Estimated by a model fitted to DFT

When C_O with a neighbouring V_O [0] in Y3Al5O12 (garnet) is calculated with estimated r2SCAN, the migration barrier is 1.86 eV.
We ran estimated HSE06 on Au on C's site next to Be on C's site in diamond (remark: shallow levels aren't counted) and found that its location of ε(-2/-3) above the valence band edge is 5.04 eV.
When S at an O site beside N in place of one O atom in rhombohedral LaAlO3 (space group R-3c) is calculated with ML-HSE06, the binding energy (positive if they attract) (between neutral defects) is 0.3 eV.
We ran ML-predicted HSE06 on the La_Zr-Te_O pair in Hf0.5Zr0.5O2 in hafnia's polar orthorhombic form, with Hf and Zr in alternate (001) planes and found that its stabilization energy of the pair in La_Zr(-1) + Te_O(+6) → La_Zr–Te_O(+5) is 1.5 eV.
We ran estimated HSE on vanadium at an interstitial site complexed with oxygen at an interstitial site in Si-I (remark: shallow levels aren't counted) and found that its double donor level (+2/+1) above E_v is 0.22 eV.
When P substituting for Sr paired with one H atom in an interstitial position at nearest-neighbour distance in tetragonal SrTiO3 (space group I4/mcm) is calculated with ML-estimated HSE06 (remark: shallow levels aren't counted), the ε(+2/0) referenced to the valence band edge is 2.94 eV.
When As on N's site next to a vacancy of N in wurtzite AlN is calculated with ML-predicted HSE06 (remark: shallow levels aren't counted), the transition level for -1/-2 relative to the VBM is 5.37 eV.
We ran ML-predicted HSE06 on As at a site normally held by Si adjacent to Pd occupying one Si site in SiGe, ordered as zinc blende (the real alloy is random) (remark: shallow levels aren't counted) and found that its ε(+1/0) − E_V is 0.28 eV.
When the Be_Hf substitutional defect as a nearest neighbour of the F_O substitutional defect in m-HfO2 is calculated with ML-predicted HSE06, the binding energy (positive if they attract) (Fermi level at the host's own trapped hole's level) is 0.24 eV.
We ran ML-predicted HSE06 on the Cu_Zr substitutional defect in the first coordination shell of C occupying one Zr site in monoclinic ZrO2 (remark: shallow levels aren't counted) and found that its (-3/-5) level measured from the valence band maximum is 4.66 eV.
When Fe on C's site next to interstitial F in 4H-SiC is calculated with ML-estimated HSE06 (remark: shallow levels aren't counted), the CBM-referenced depth of ε(0/-1) is 1.3 eV.
We ran ML-estimated HSE06 on substitutional tellurium on the sulfur sublattice beside substitutional silver on the tungsten sublattice in bulk 2H-WS2 and found that its fixed-charge binding energy for Ag_W(-1) + Te_S(0) → Ag_W–Te_S(-1) is 0.41 eV.
We ran ML-HSE06 on Cl at an O site next to Te substituting for O in sinoite (Si2N2O) and found that its pair binding energy (Cl_O(+1) + Te_O(+1) → Cl_O–Te_O(+2)) is -0.22 eV.
We ran ML-estimated r2SCAN on migration of interstitial Co in MgO (space group Fm-3m) (rock-salt, charge +3) and found that its migration energy is 0.93 eV.
We ran surrogate HSE06 on C migration by the vacancy mechanism in Ga2O3 (space group C2/m) (β-phase, on O's site, paired with a vacancy of O, charge -2) and found that its long-range migration barrier is 3.66 eV.
When the Al_Ga-Te_As complex in zinc-blende GaAs is calculated with surrogate HSE06, the binding energy (positive if they attract) (Al_Ga(0) + Te_As(+1) → Al_Ga–Te_As(+1)) is -0.01 eV.
When a complex of substitutional vanadium and the vacancy in diamond-cubic germanium is calculated with ML-HSE06 hybrid DFT (remark: shallow levels aren't counted), the (0/-1) acceptor level above the valence band is 0.09 eV.
When As on Ge's site next to Ca on Ge's site in rutile GeO2 (space group P42/mnm) is calculated with estimated HSE06, the binding energy with the Fermi level at the conduction band's bottom is 0.83 eV.
When Mo on Zn's site next to interstitial Be in zinc-blende ZnS is calculated with surrogate HSE06 (remark: shallow levels aren't counted), the location of ε(+1/0) above the valence band edge is 2.59 eV.
We ran surrogate HSE06 on Br on O's site next to Sn on Zn's site in wurtzite ZnO and found that its charge-conserving binding energy for Br_O(+1) + Sn_Zn(+2) → Br_O–Sn_Zn(+3) is -1.23 eV.
When magnesium in place of one zinc atom next to a vacancy on the selenium site in zinc-blende ZnSe is calculated with surrogate HSE06, the binding energy at E_F = mid-gap is 0.09 eV.
We ran ML-HSE06 on a missing N atom paired with a Mn atom at an interstitial site in bulk hexagonal BN (remark: shallow levels aren't counted) and found that its ε(+2/+1) referenced to the valence band edge is 0.94 eV.
When a Na interstitial beside Ge replacing a Ga atom in wurtzite GaN (space group P63mc) is calculated with estimated HSE06 (remark: shallow levels aren't counted), the thermodynamic charge transition level (+2/0) from the valence band is 3.14 eV.
When the nearest-neighbour pair of As at a site normally held by B and the Zn-on-B substitution in cubic BAs (space group F-43m) is calculated with estimated HSE06 (remark: shallow levels aren't counted), the transition level below conduction band (0/-1) is 0.17 eV.
When F substituting for P adjacent to a single F interstitial in zinc-blende GaP is calculated with surrogate HSE06 (remark: shallow levels aren't counted), the +1/-1 level, VBM-referenced is 1.69 eV.
We ran surrogate HSE06 on Ca on Al's site next to interstitial Cr in α-Al2O3 (remark: shallow levels aren't counted) and found that its E(+2/+1) − E_VBM is 2.19 eV.
When niobium replacing a zirconium atom next to phosphorus in place of one oxygen atom in zircon-type ZrSiO4 is calculated with estimated HSE06 (remark: shallow levels aren't counted), the ε(+6/+4) − E_V is 1.32 eV.
When the nearest-neighbour configuration of a single Si atom replacing W and one Sn atom in place of a host W atom in bulk 2H-WSe2 is calculated with ML-HSE06, the binding energy (Fermi level at the valence band's top) is 0.15 eV.
When the Mg_Mo-Zr_Mo pair in bulk 2H-MoS2 is calculated with ML-estimated HSE06, the energy lowering upon pairing, Mg_Mo(-1) + Zr_Mo(-2) → Mg_Mo–Zr_Mo(-3) is -0.34 eV.
When a Ca_In substitution paired with Nb at an In site in bixbyite In2O3 (space group Ia-3) is calculated with surrogate HSE06, the stabilization energy of the pair in Ca_In(-1) + Nb_In(+2) → Ca_In–Nb_In(+1) is 1.01 eV.
We ran ML-estimated r2SCAN on the -3 state of B on the Y site paired with a Y vacancy in rhombohedral YOF and found that its migration enthalpy is 2.43 eV.
When an extra, interstitial lithium atom beside an arsenic atom occupying a silicon site in α-quartz SiO2 is calculated with ML-estimated HSE06, the pair binding energy at total charge -2 is 0.74 eV.